Estimated by a model fitted to DFT

compound  theory  remark  result
Fm-3m K2PtCl6(110) on R-3m NaHoS2(0001)  estimated r2SCAN+rVV10  -  work of separation (WoS) 0.29 J m⁻²
cubic Li₂Se(111)/rock-salt MgO(100) interface  estimated r2SCAN+rVV10  -  work of separation (WoS) 0.49 J m⁻²
fcc Al(111)/monoclinic HfZrO₄(001) [ferroelectric hafnia (100)] interface  estimated r2SCAN+rVV10  this method failed a lab check: work of separation  work of separation (WoS) 1.18 J m⁻²
bcc Mo(100)/trigonal TiTe₂(0001) interface  estimated r2SCAN+rVV10  -  work of separation (WoS) 2.26 J m⁻²
Pnma Ni3B(011) on P63/mmc Er(0001)  estimated r2SCAN+rVV10  -  work of separation (WoS) 4.3 J m⁻²
C15 MgCu₂(111)/CsCl-type TbZn(100) interface  estimated r2SCAN+rVV10  -  work of separation (WoS) 2.95 J m⁻²
tetragonal CuAu(110)/tetragonal WSi₂(110) interface  estimated r2SCAN+rVV10  -  work of separation (WoS) 3.03 J m⁻²
hexagonal Ru(0001)/orthorhombic YFeO₃(110) interface  estimated r2SCAN+rVV10  this method failed a lab check: work of separation  work of separation (WoS) 1.7 J m⁻²
hcp Tl(101̄0)/orthorhombic Pd₃S(001) interface  estimated r2SCAN+rVV10  -  work of separation (WoS) 2.12 J m⁻²
tetragonal Nb₅Si₃(101)/trigonal GeO₂(101̄0) interface  estimated r2SCAN+rVV10  this method failed a lab check: work of separation  work of separation (WoS) 3.32 J m⁻²
L12 NbIr₃(110)/orthorhombic Sb₂S₃(100) interface  estimated r2SCAN+rVV10  this method failed a lab check: work of separation  work of separation (WoS) 2.62 J m⁻²
hexagonal Co(101̄1)/orthorhombic Te₂SO₇(010) interface  estimated r2SCAN+rVV10  this method failed a lab check: work of separation  work of separation (WoS) 0.5 J m⁻²
Fd-3m LuIr2(100) on I-4 Cu2ZnSnS4(001)  estimated r2SCAN+rVV10  this method failed a lab check: work of separation  work of separation (WoS) 3.3 J m⁻²
orthorhombic YSi(010)/cubic Ba₃SnO(110) interface  estimated r2SCAN+rVV10  -  work of separation (WoS) 0.68 J m⁻²
orthorhombic SrNbO₃(100)/fcc Al(110) interface  estimated r2SCAN+rVV10  -  work of separation (WoS) 1.89 J m⁻²
Ga(010)–MoO₃(100) (molybdite structure) interface  estimated r2SCAN+rVV10  this method failed a lab check: a work of adhesion's change between two substrates  interfacial cleavage energy 0.99 J m⁻²
orthorhombic NiSi(111)/trigonal Sb₂Te(0001) interface  estimated r2SCAN+rVV10  -  work of separation (WoS) 1.41 J m⁻²
hexagonal Ti₂GaC(0001)/hexagonal SrAs(101̄0) interface  estimated r2SCAN+rVV10  this method failed a lab check: work of separation  work of separation (WoS) 2.45 J m⁻²
R-3m NaHoS2(10-14) on Pm-3m BaSnO3(110)  estimated r2SCAN+rVV10  -  work of separation (WoS) 0.9 J m⁻²
cubic LaRu₂(111)/cubic TiIr₃(111) interface  estimated r2SCAN+rVV10  -  work of separation (WoS) 3.79 J m⁻²
orthorhombic Y₄C₅(010)/cubic Li₂AgSb(110) interface  estimated r2SCAN+rVV10  this method failed a lab check: work of separation  work of separation (WoS) 1.55 J m⁻²
cubic Si(100)/hexagonal MgTe(101̄0) interface  estimated r2SCAN+rVV10  -  work of separation (WoS) 0.94 J m⁻²
Pd(111)–NiGe(011) (MnP structure) interface  estimated r2SCAN+rVV10  this method has passed no lab check, and failed one on pairs that react  interfacial cleavage energy 3.36 J m⁻²
B2 PrMg(100)/hexagonal LiPd(101̄1) interface  estimated r2SCAN+rVV10  -  work of separation (WoS) 2.02 J m⁻²
tetragonal Cu₂HgSiTe₄(103)/rock-salt LiI(110) interface  estimated r2SCAN+rVV10  -  work of separation (WoS) 0.27 J m⁻²
cubic LaAlO₃(110)/orthorhombic CoAsS(010) interface  estimated r2SCAN+rVV10  -  work of separation (WoS) 0.89 J m⁻²
tetragonal CuAu(001)/M-LiTa₃O₈(110) interface  estimated r2SCAN+rVV10  this method failed a lab check: work of separation  work of separation (WoS) 0.91 J m⁻²
trigonal SnSe₂(0001)/tetragonal ScPO₄(100) interface  estimated r2SCAN+rVV10  -  work of separation (WoS) 0.24 J m⁻²
trigonal SiTe₂(011̄1)/orthorhombic Ag₃Sn(001) interface  estimated r2SCAN+rVV10  -  work of separation (WoS) 0.72 J m⁻²
orthorhombic Ta₅B₆(010)/tetragonal Zr₃GeO₈(001) interface  estimated r2SCAN+rVV10  this method failed a lab check: work of separation  work of separation (WoS) 1.64 J m⁻²
hexagonal Pd₂Si(101̄0)/cubic HoTl(110) interface  estimated r2SCAN+rVV10  -  work of separation (WoS) 2.72 J m⁻²
tetragonal Hf₃Si₂(110)/orthorhombic TiSi(001) interface  estimated r2SCAN+rVV10  -  work of separation (WoS) 3.73 J m⁻²